Surrogate-model predictions

AlP(110)/PtO$_{2}$(100) by ML-r2SCAN+rVV10 → work of separation 2.81 J/m²
Li(100)/GaBO$_{3}$(10$\bar{1}$4) by ML-r2SCAN+rVV10 (remark: this method failed a lab check: work of separation) → work of separation 1.33 J/m²
Pb(001)–MoO$_{2}$(100) interface by ML-r2SCAN+rVV10 (remark: this method has passed no lab check, and failed one on pairs that react) → work of separation 0.66 J/m²
Pm-3m YAg(100) on Pnma CsPbBr3(010) by ML-r2SCAN+rVV10 (remark: this method failed a lab check: work of separation) → work of separation 1.78 J/m²
Pm-3m ScPd3(100) on Pm-3m KMgF3(100) by ML-r2SCAN+rVV10 (remark: this method failed a lab check: work of separation) → work of separation 1.05 J/m²
Lu(0001)/BaTe(100) by ML-r2SCAN+rVV10 (remark: this method failed a lab check: work of separation) → work of separation 1.03 J/m²
TiGe$_{2}$(010)/BaAg$_{5}$(0001) by ML-r2SCAN+rVV10 → work of separation 1.77 J/m²
Nb$_{3}$Ge(111)/Bi$_{3}$Se$_{4}$(0001) by ML-r2SCAN+rVV10 → work of separation 2.93 J/m²
Pm-3m LaSn3(110) on Pnma TiSi(001) by ML-r2SCAN+rVV10 → work of separation 2.01 J/m²
perovskite CaSnO$_{3}$(010)/AgAuF$_{4}$(100) by ML-r2SCAN+rVV10 → work of separation 1.19 J/m²
Pnma Ni2Si(100) on P21/m PbTi3O7(100) by ML-r2SCAN+rVV10 (remark: this method failed a lab check: work of separation) → work of separation 1.09 J/m²
Amm2 BaTiO3(100) on P4/nmm BaZrN2(001) by ML-r2SCAN+rVV10 → work of separation 3.05 J/m²